| Compound | Space group | Method | Hole eff. mass [mₑ] |
|---|---|---|---|
| ScFe2F5 (scandium iron fluoride) | C2/c, No. 15 | ML-DFT-r2SCAN | 24.1 |